These calculated values have been blurred a little, so none is exact

{"formula": "alpha-Al2O3", "case": "Ge_Al substitutional defect immediately neighbouring C on the Al sublattice", "xc": "approximate HSE06", "thermodynamic charge transition level (+1/0) from the valence band [eV]": 4.9}
{"formula": "Hf0.5Zr0.5O2 in hafnia's polar orthorhombic form, with Hf and Zr in alternate (001) planes", "case": "Ga on the Hf site paired with N on the O site", "xc": "approximate HSE06", "remark": "Ga_Hf–N_O(+6) may not be converged; Ga_Hf–N_O(+4) has rearranged away from the named sites", "transition level above valence band (+6/+4) [eV]": 0.21}
{"formula": "α-quartz SiO2", "sg": "P3221", "case": "1NN complex of N at a site normally held by O with S on the O sublattice", "xc": "approximate HSE06", "remark": "the host may rearrange around N_O–S_O(+2)", "E(+2/+1) − E_VBM [eV]": 0.63}
{"formula": "InGaZnO4", "sg": "P2/m", "case": "missing indium atom beside tin in place of one gallium atom, an ordered alloy", "xc": "approximate HSE06", "remark": "the host may rearrange around Sn_Ga–v_In(+1); Sn_Ga–v_In(-1) can rearrange into a lower defect; Sn_Ga–v_In can rearrange into a lower defect", "transition level above valence band (+1/-1) [eV]": 0.95}
{"formula": "c-Si", "case": "S on Si's site next to interstitial F", "xc": "approximate HSE06", "+1/0 level relative to the VBM [eV]": 1.11}
{"formula": "monoclinic ZrO2", "sg": "P21/c", "case": "interstitial H atom as a nearest neighbour of the Sr_Zr substitutional defect", "xc": "approximate HSE06", "remark": "the host may rearrange around Sr_Zr–H_i(+2); a lower state of Sr_Zr–H_i(+2) may be missing; the host may rearrange around Sr_Zr–H_i(+1)", "transition level above valence band (+2/+1) [eV]": 0.3}
{"formula": "wurtzite AlN", "sg": "P63mc", "case": "single C atom replacing N adjacent to Ga occupying one Al site", "xc": "approximate HSE06", "transition level for 0/-1 relative to the VBM [eV]": 1.52}
{"formula": "wurtzite GaN", "case": "P occupying one N site paired with the Ga vacancy at nearest-neighbour distance", "xc": "approximate HSE06", "remark": "P_N–v_Ga(0) can rearrange into a lower defect; P_N–v_Ga can rearrange into a lower defect", "0/-1 level, VBM-referenced [eV]": 1.36}
{"formula": "β-Ga2O3", "case": "Be on Ga's site next to Li on Ga's site", "xc": "approximate HSE06", "ε(-2/-3) referenced to the valence band edge [eV]": 2.05}
{"formula": "c-BN", "case": "S_N-V_B pair", "xc": "approximate HSE06", "remark": "S_N–v_B(0) has rearranged away from the named sites", "energy of the 0/-1 transition above the valence band top [eV]": 2.2}
{"formula": "monoclinic HfO2", "case": "W on the Hf site beside a Sr atom occupying a Hf site", "xc": "approximate HSE06", "position of the -1/-2 level above the VBM [eV]": 3.57}
{"formula": "zinc-blende GaAs", "case": "Ga on As's site next to interstitial Li", "xc": "approximate HSE06", "thermodynamic 0/-1 level above the valence band [eV]": 0.29}
{"formula": "periclase (MgO)", "case": "nearest-neighbour pair of one Sc atom in place of a host Mg atom and a single O vacancy", "xc": "approximate HSE06", "+3/+2 charge-state transition energy above the VBM [eV]": 1.57}
{"formula": "diamond", "case": "nearest-neighbor pair of sulfur at a carbon site and beryllium substituting for carbon", "xc": "approximate HSE06", "transition level above valence band (0/-1) [eV]": 4.98}
{"formula": "bixbyite In2O3", "sg": "Ia-3", "case": "C_O-Zr_In pair", "xc": "approximate HSE06", "remark": "at or just beyond a band edge in HSE06", "location of ε(0/-1) above the valence band edge [eV]": 2.98}
{"formula": "bulk 2H-WSe2", "case": "niobium at a tungsten site paired with phosphorus in place of one selenium atom", "xc": "approximate HSE06", "position of the 0/-1 level above the VBM [eV]": 0.03}
{"formula": "C-type Y2O3", "case": "Cl on O's site", "xc": "approximate HSE06", "+1/0 level relative to the VBM [eV]": 4.82}
{"formula": "rhombohedral LaAlO3", "case": "Sr substituting for La paired with a vacancy left by a missing O atom at nearest-neighbour distance", "xc": "approximate HSE06", "ε(+1/0) − E_V [eV]": 4.18}